formula & space group & functional & bulk modulus [GPa] \\
\hline
rhombohedral Ho$_{6}$RuO$_{12}$ & R$\bar{3}$, #148 & ML-r2SCAN & 161 \\
triclinic C$_{14}$H$_{24}$N$_{6}$Rb$_{2}$ & P$\bar{1}$, #2 & ML-r2SCAN+rVV10 & 12.7 \\